Predictions of a model fitted to DFT for possibly hypothetical materials.

[ML-r²SCAN] crystalline Hf3TiC4–a-Al2O3 interface, with 4.5 interfacial O atoms per nm² (remark: a learned potential made the glass): rigid work of separation = 2.93 J/m²
[ML-r²SCAN] crystalline Tc3RuC4 on amorphous Al2O3 (remark: a learned potential made the glass): rigid work of separation = 1.20 J/m²
[ML-r²SCAN] HfSr–a-HfO2 interface (remark: a learned potential made the glass): rigid work of separation = 2.66 J/m²
[ML-r²SCAN] AgSi–a-SiO2 interface (remark: a learned potential made the glass): rigid work of separation = 0.32 J/m²
[ML-r²SCAN] NbSi3–a-SiO2 interface (remark: a learned potential made the glass): rigid work of separation = 0.53 J/m²
[ML-r²SCAN] HfW–a-SiO2 interface (remark: a learned potential made the glass): rigid work of separation = 3.05 J/m²
[ML-r²SCAN] WPd–a-Al2O3 interface (remark: a learned potential made the glass): rigid work of separation = 1.25 J/m²
[ML-r²SCAN] La3Pt on amorphous SiO2 (remark: a learned potential made the glass): rigid work of separation = 2.75 J/m²
[ML-r²SCAN] crystalline ZnZrN2–a-ZrO2 interface, with 2 interfacial O atoms per nm² (remark: a learned potential made the glass): rigid work of separation = 3.87 J/m²
[ML-r²SCAN] Mo3Ba–a-HfO2 interface (remark: a learned potential made the glass): rigid work of separation = 2.20 J/m²
[ML-r²SCAN] CdAl–a-HfO2 interface (remark: a learned potential made the glass): rigid work of separation = 1.49 J/m²
[ML-r²SCAN] crystalline Tc–a-Al2O3 interface, with 2 interfacial O atoms per nm² (remark: a learned potential made the glass): rigid work of separation = 1.72 J/m²
[ML-r²SCAN] MgTi–a-HfSiO4 interface (remark: a learned potential made the glass): rigid work of separation = 1.57 J/m²
[ML-r²SCAN] LaSn–a-HfSiO4 interface (remark: a learned potential made the glass): rigid work of separation = 1.89 J/m²
[ML-r²SCAN] Ag3Sr–a-Al2O3 interface (remark: a learned potential made the glass): rigid work of separation = 1.55 J/m²
[ML-r²SCAN] Nb3Ag–a-HfO2 interface (remark: a learned potential made the glass): rigid work of separation = 1.60 J/m²
[ML-r²SCAN] Ti3Tc–a-Al2O3 interface, with 7 interfacial O atoms per nm² (remark: a learned potential made the glass): rigid work of separation = 2.60 J/m²
[ML-r²SCAN] Al3In–a-Al2O3 interface (remark: a learned potential made the glass): rigid work of separation = 1.33 J/m²
[ML-r²SCAN] Ta3Ir–a-Al2O3 interface (remark: a learned potential made the glass): rigid work of separation = 2.98 J/m²
[ML-r²SCAN] YTl on amorphous HfO2 (remark: a learned potential made the glass): rigid work of separation = 2.77 J/m²
[ML-r²SCAN] crystalline HfVN2–a-HfO2 interface (remark: a learned potential made the glass): rigid work of separation = 2.41 J/m²
[ML-r²SCAN] crystalline NbRu on amorphous Al2O3 with 7 O/nm² between them (remark: a learned potential made the glass): rigid work of separation = 2.20 J/m²
[ML-r²SCAN] NiPd–a-ZrO2 interface (remark: a learned potential made the glass): rigid work of separation = 1.51 J/m²
[ML-r²SCAN] largely disordered RuTl–a-Al2O3 interface (remark: a learned potential made the glass): rigid work of separation = 0.57 J/m²